This document contains no calculations or measurements, only machine-learned estimates of what each named method would give. Some random noise has been added.

For a system consisting of the Lu5Si3/Ge(001) interface with interstitial Mn (remark: an idealized interface), the ML-r2SCAN energy of segregation (dopant at the optimal interface site minus dopant in the semiconductor) is -3.23 eV.
Estimated work of adhesion (energy per area to part the interface into relaxed surfaces, leaving the impurity where the energy is lower) for Au(001) bonded to Hf-ended SrHfO3(101) (orthorhombic perovskite structure) with a sheet density of 1.4e15 B atoms per cm² in between (remark: this method failed a lab check: a work of adhesion's change between two substrates) (ML-r2SCAN+rVV10): 1.88 J/m2.
The interfacial segregation energy for the Ni interstitial at the boundary between Ge(001) and a film of Al (fcc) (remark: an idealized interface), according to ML-r2SCAN, is -2.2 eV.
Going by ML-r2SCAN, the interfacial work of separation for the Ag(001)/Ta-ended CuAl2-type Ta2B(001) boundary decorated with O at a coverage of 0.67 ML (remark: not checked against measurements) should be 0.62 J/m².
If you need the defect-pair binding energy for the In-on-Zn substitution directly beside Sc on the Zn sublattice in zinc-blende ZnTe (remark: all defects neutral), ML-HSE06 gives 0.8 eV.
At the ML-HSE06 level, the pair binding energy (energy of the isolated neutral defects minus that of the neutral pair) for hafnon, HfSiO4 containing the Y_Hf substitutional defect and the O_i defect as nearest neighbours is 0.9 eV.
For the Pd(111)/Hf-ended SrHfO3(101) (orthorhombic perovskite structure) interface after the addition of a sheet density of 1.2e15 P atoms per cm² (remark: this method failed a lab check: a work of adhesion's change between two substrates), the relaxed work of separation (cost per unit area of detaching the film, with the impurity on the more favourable face) at the ML-r2SCAN+rVV10 level of theory is 0.38 J/m2.
Applied to Al at a site normally held by Si at the interface of YIr on Si(001) (remark: an idealized interface), ML-r2SCAN gives the segregation energy (negative when the best interface site is more stable than a site inside the semiconductor) as -1.4 eV.
The binding energy (neutral pair relative to its separate neutral parts, positive if bound) for one F atom in place of a host Sb atom with one P atom in place of a host Sb atom as its nearest neighbour in GaSb (F-43m), according to ML-HSE06, is 0.20 eV.
Checked the ML-r2SCAN best-site segregation energy for Sb substituting for Si at the buried interface of TiAl3 (D022)-covered Si(001) (remark: an idealized interface) and got about -0.6 eV.
ML-HSE06 puts the total binding energy (energy released on assembling the neutral cluster from isolated neutral defects) for a vacancy decorated with three C and one Te on adjacent substitutional sites in germanium at 3.6 eV.
With exchange and correlation described by ML-HSE06, the pair binding energy (energy of the isolated neutral defects minus that of the neutral pair) for Ge with substitutional P sitting right next to a single Cr atom replacing Ge is 1.74 eV.
Applied to the defect in Si made by adding a single Zn interstitial to a vacancy decorated with four Sn on adjacent substitutional sites, ML-HSE06 gives the trap binding energy (last interstitial only, all species neutral, positive if trapped) as 2.0 eV.
Based on ML-HSE06, the binding energy (neutral pair relative to its separate neutral parts, positive if bound) for the nearest-neighbour configuration of Cl occupying one Sb site and the Sb monovacancy in zinc-blende GaSb is estimated at 2.07 eV.
The ML-r2SCAN+rVV10 data give the work of separation (relaxed separated slabs minus the joined interface, per unit area, with the impurity on its preferred side) for Bi(0001) on Pd2Si(0001) (Fe2P structure) with 4.2e14 H atoms per square centimetre between them (remark: this method has passed no lab check, and failed one on pairs that react) as 0.9 J/m².
Evaluating the interfacial segregation energy (energy at the preferred interface site, taking the semiconductor interior as zero) for the Pd (fcc)/SiGe(110) interface with one O atom in an interstitial position (remark: an idealized interface) with ML-r2SCAN gives about -0.4 eV.
